Estimates for ideal, clean interfaces

When hexagonal AlB2(0001) on monoclinic Ni3Sn4(100) is calculated with estimated r2SCAN+rVV10, the work of separation is 2.9 J/m².

When cubic Cu3Au(111) on tetragonal CuAu(001) is calculated with estimated r2SCAN+rVV10, the work of separation is 3.2 J/m².

We ran estimated r2SCAN+rVV10 on delafossite PtCoO2(0001) on cubic ZrB12(110) and found that its work of separation is 5.8 J/m².

When hexagonal Ti2AlC(0001) on cubic Laves phase PrPt2(111) is calculated with estimated r2SCAN+rVV10, the work of separation is 3.8 J/m².

We ran estimated r2SCAN+rVV10 on cubic HfB12(110) on orthorhombic BaZnF4(010) (remark: this method failed a lab check: work of separation) and found that its work of separation is 1.3 J/m².

We ran estimated r2SCAN+rVV10 on Pnma Cd2GeAs4(001) on P63mc CdSe(11-20) and found that its work of separation is 0.4 J/m².

We ran estimated r2SCAN+rVV10 on the TaC(110)/Pt(111) interface (remark: this method has passed no lab check, and failed one on pairs that react) and found that its work of separation is 5.3 J/m².

We ran estimated r2SCAN+rVV10 on δ-NbN(100) on cubic YZn(110) and found that its work of separation is 2.2 J/m².

When cubic C(111) on matlockite-type PbBrF(001) is calculated with estimated r2SCAN+rVV10, the work of separation is 0.2 J/m².

We ran estimated r2SCAN+rVV10 on tetragonal YPO4(100) on hexagonal MoTe2(0001) and found that its work of separation is 0.4 J/m².

When L21 Co2FeAl(111) on hexagonal NbB2(11-20) is calculated with estimated r2SCAN+rVV10, the work of separation is 4.2 J/m².

When tetragonal TiGa3(001) on hcp Os(10-11) is calculated with estimated r2SCAN+rVV10, the work of separation is 5.4 J/m².